Output of a DFT surrogate for possibly hypothetical materials

According to ML-HSE, the (100) surface of Ba₃SnO₁₄ (Cmmm, no. 65) (from the bulk band edges) has an ionization energy of 6.09 eV.